At the ML-r²SCAN+rVV10 level, a-HfO<sub>2</sub>-MgO (molar ratio 62:38) (remark: a learned potential made the glass) shows an E of 144 GPa.

According to ML-r²SCAN+rVV10, amorphous Ni48Zr28K24 oxide (remark: a learned potential made the glass) has an E of 69 GPa.

According to ML-r²SCAN+rVV10, amorphous C30Cu46N21H3 at 3.094 g/cm³ (remark: a learned potential made the glass) has an E of 290 GPa.

According to ML-r²SCAN+rVV10, amorphous Ag21Se79 (remark: a learned potential made the glass) has an E of 23 GPa.

At the ML-r²SCAN+rVV10 level, a-P<sub>2</sub>O<sub>5</sub>-ZrO<sub>2</sub> (molar ratio 48.1:51.9) (remark: a learned potential made the glass) shows an E of 65 GPa.

According to ML-r²SCAN+rVV10, a-Te<sub>51</sub>S<sub>40</sub>K<sub>9</sub> (remark: a learned potential made the glass) has an E of 17 GPa.

According to ML-r²SCAN+rVV10, a-Ge<sub>49</sub>Sb<sub>28</sub>Te<sub>23</sub> (remark: a learned potential made the glass) has an E of 41 GPa.

At the ML-r²SCAN+rVV10 level, amorphous Ag36Ge8Ti56 (remark: a learned potential made the glass) shows an E of 82 GPa.